Estimates, from a fitted model

Columns: ML-estimated heat of formation [eV/atom]; ML-estimated Debye θ [K]
ZrCu2 -0.17 307
MgFe2 0.02 409
Hg2I2Cl -0.45 97.8
ZnH6Te2O8 -1.14 302
AlTa2Pd -0.38 291
BrO -0.07 139
Na3Ga4AgS8 -1.03 251
cerium monocarbide (CeC) -0.47 286
Cs2ZnF4 -2.91 204
W2C4N3Cl11 -0.36 154
GdCoSe1.484O1.484 -1.93 254
TlFe2PO5 -1.88 343
TbAsO -2.51 310
LiSe -1.04 262
Fe3PdCl8 -1.05 203
Pt3P (P2221) -0.37 205